Surrogate-model predictions

Compound & Functional & Work of interfacial separation [J/m^2] \\
\hline
F-43m InSb(100) on Immm Na2PtO2(001) & ML-r²SCAN+rVV10 & 0.65 \\
Fm-3m AgBr(110) on Pnma LaScO3(100) & ML-r²SCAN+rVV10 & 1.08 \\
MoGe$_{2}$(001)/Ru(0001) stack & ML-r²SCAN+rVV10 & 4.19 \\
ZnSiAs$_{2}$(100)/Ga$_{2}$AsP(001) [zincblende (100)] stack & ML-r²SCAN+rVV10 & 0.83 \\